# Surrogate-model predictions for known or invented materials (not calculations)

compound & symmetry & case & theory & γ$_{surf}$ [J/m^2] \\
\hline
ScNb$_5$C$_5$ & C2/m & (201) face & ML-DFT (r2SCAN) & 2.17 \\